# Learned estimates of DFT results for materials that may not exist

GaF3 (Fd-3m); ML-r²SCAN+U and HSE06; ε(0) 5.04
Cu2Ti3O8 (C2/m); ML-PBEsol+U; ε(0) 52.2